Machine-learning estimates, not calculations

ML-estimated r2SCAN+rVV10 gives the Au(110)/MgAu(111) interface an interface separation energy of 2.77 J m⁻².

ML-estimated r2SCAN+rVV10 gives the CuAl2(101)/GeSe(100) interface (remark: this method failed a lab check: work of separation) an interface separation energy of 0.74 J m⁻².

ML-estimated r2SCAN+rVV10 predicts that the NaYS2(10-14)/ZnIn2Se4(100) interface has an interface separation energy of 0.25 J m⁻².

ML-estimated r2SCAN+rVV10 predicts that the ThN(100)/V(111) interface has an interface separation energy of 3.38 J m⁻².

ML-estimated r2SCAN+rVV10 gives the PdSb2(110)/NdCd(110) interface an interface separation energy of 2.29 J m⁻².

ML-estimated r2SCAN+rVV10 predicts that the SrCaSn(100)/K2PdCl4(001) interface has an interface separation energy of 1.2 J m⁻².

ML-estimated r2SCAN+rVV10 gives Ba(110) on SnO2(101) (rutile structure) (remark: this method failed a lab check: a work of adhesion's change between two substrates) a work of interfacial separation per unit area of 3.55 J m⁻².

ML-estimated r2SCAN+rVV10 gives the HfH2(112)/rock-salt NbN(100) interface an interface separation energy of 2.63 J m⁻².

ML-estimated r2SCAN+rVV10 predicts that the VTc(100)/Rb2SnCl6(111) interface (remark: this method failed a lab check: work of separation) has an interface separation energy of 2.02 J m⁻².

ML-estimated r2SCAN+rVV10 gives the Ir2Si(010)/Nb2GaC(0001) interface an interface separation energy of 5.83 J m⁻².

ML-estimated r2SCAN+rVV10 gives the K2PtCl6(111)/LaOF(101) interface an interface separation energy of 0.6 J m⁻².

ML-estimated r2SCAN+rVV10 gives the CuAl2(211)/HfRu(110) interface an interface separation energy of 3.68 J m⁻².

ML-estimated r2SCAN+rVV10 predicts that the monoclinic HfZrO4(10-2) [ferroelectric hafnia (210)]/hexagonal GaN(11-20) interface has an interface separation energy of 1.61 J m⁻².

ML-estimated r2SCAN+rVV10 predicts that the BaAg5(10-10)/NbAs(101) interface has an interface separation energy of 2 J m⁻².

ML-estimated r2SCAN+rVV10 predicts that the Yb(110)/Ba4As2O(001) interface (remark: this method failed a lab check: work of separation) has an interface separation energy of 0.98 J m⁻².

ML-estimated r2SCAN+rVV10 predicts that the ThNi2(10-10)/HfSiO4(101) interface (remark: this method failed a lab check: work of separation) has an interface separation energy of 1.71 J m⁻².

ML-estimated r2SCAN+rVV10 predicts that I41md TaAs(001) on Pbcn Mo2C(111) has an interface separation energy of 4.55 J m⁻².

ML-estimated r2SCAN+rVV10 gives the Li2Te(110)/LaTaO4(100) interface an interface separation energy of 0.75 J m⁻².

ML-estimated r2SCAN+rVV10 gives the Al(100)/Sr3As4(110) interface (remark: this method failed a lab check: work of separation) an interface separation energy of 0.99 J m⁻².

ML-estimated r2SCAN+rVV10 predicts that the CaO2(001)/CaMoO4(001) interface has an interface separation energy of 0.52 J m⁻².

ML-estimated r2SCAN+rVV10 predicts that P213 RhSi(110) on P63/mmc Tc(0001) has an interface separation energy of 3.95 J m⁻².

ML-estimated r2SCAN+rVV10 gives the Ti5Se4(100)/CuGaSe2(110) interface (remark: this method failed a lab check: work of separation) an interface separation energy of 0.4 J m⁻².

ML-estimated r2SCAN+rVV10 gives the cubic TaN(100)/TaB2(10-11) interface an interface separation energy of 3.14 J m⁻².

ML-estimated r2SCAN+rVV10 predicts that the Nb3Au(100)/YNi2(100) interface has an interface separation energy of 4.2 J m⁻².